Surrogate-model predictions

Pbca ZnSb(010) on P-3m1 Pr2O2Se(01-11) | ML-predicted r²SCAN+rVV10 | W_sep 0.6 J/m2
film of cubic TiTc(100) on cubic CdO(100) | ML-predicted r²SCAN+rVV10 (remark: this method failed a lab check: work of separation) | W_sep 3.2 J/m2
film of orthorhombic Ca3VN3(100) on orthorhombic CaNb2O6(010) | ML-predicted r²SCAN+rVV10 | W_sep 1.4 J/m2
film of cubic Ag(111) on tetragonal Sr2ZnN2(110) | ML-predicted r²SCAN+rVV10 (remark: this method failed a lab check: work of separation) | W_sep 1 J/m2
film of hexagonal GaN(10-10) on orthorhombic Sr2Si(001) | ML-predicted r²SCAN+rVV10 | W_sep 1.5 J/m2
Fm-3m ZrN(100) on F-43m YPtSb(110) | ML-predicted r²SCAN+rVV10 (remark: this method failed a lab check: work of separation) | W_sep 1.8 J/m2
film of hexagonal Ti5Si3(10-11) on orthorhombic IrGe(011) | ML-predicted r²SCAN+rVV10 | W_sep 3.7 J/m2
film of monoclinic Ga2O3(100) on cubic Li2S(110) | ML-predicted r²SCAN+rVV10 | W_sep 0.8 J/m2
film of orthorhombic Ru5Si3(100) on cubic NbIr3(100) | ML-predicted r²SCAN+rVV10 | W_sep 5.5 J/m2
film of hexagonal Ru(10-10) on cubic MgPd(100) | ML-predicted r²SCAN+rVV10 | W_sep 3.6 J/m2
film of tetragonal TiGa3(101) on cubic SrMg(110) | ML-predicted r²SCAN+rVV10 | W_sep 1.9 J/m2
film of tetragonal Pt3Ge(101) on orthorhombic LaGaO3(110) | ML-predicted r²SCAN+rVV10 (remark: this method failed a lab check: work of separation) | W_sep 1.2 J/m2
film of trigonal CaZn2P2(0001) on trigonal Ge2As2Te5(0001) | ML-predicted r²SCAN+rVV10 | W_sep 0.5 J/m2
film of orthorhombic Ni2Ge(100) on trigonal Ta2C(10-10) | ML-predicted r²SCAN+rVV10 | W_sep 4.5 J/m2
P4/mmm K2PdCl4(001) on I4/mmm CaO2(001) | ML-predicted r²SCAN+rVV10 | W_sep 0.2 J/m2
Fd-3m Ge(110) on Fm-3m SrS(100) | ML-predicted r²SCAN+rVV10 | W_sep 0.5 J/m2
film of hexagonal Hf(0001) on cubic K2SiF6(111) | ML-predicted r²SCAN+rVV10 (remark: this method failed a lab check: work of separation) | W_sep 0.4 J/m2
film of hexagonal ZrB2(10-11) on cubic HoTe(100) | ML-predicted r²SCAN+rVV10 | W_sep 1.7 J/m2
film of cubic LiGa(111) on hexagonal Pm(0001) | ML-predicted r²SCAN+rVV10 | W_sep 1.6 J/m2
R-3m RbHoO2(10-14) on P41212 TeO2(110) | ML-predicted r²SCAN+rVV10 | W_sep 1.2 J/m2
film of hexagonal Zr5Ge3(0001) on SnSe(100) (Pnma) | ML-predicted r²SCAN+rVV10 (remark: this method failed a lab check: work of separation) | W_sep 2.2 J/m2
film of monoclinic NbAs2(001) on tetragonal CuGaSe2(101) | ML-predicted r²SCAN+rVV10 (remark: this method failed a lab check: work of separation) | W_sep 1.5 J/m2
film of tetragonal V8N(100) on tetragonal Ti5Si4(001) | ML-predicted r²SCAN+rVV10 | W_sep 4.5 J/m2
film of tetragonal Ni3P(101) on cubic Al(111) | ML-predicted r²SCAN+rVV10 | W_sep 3.3 J/m2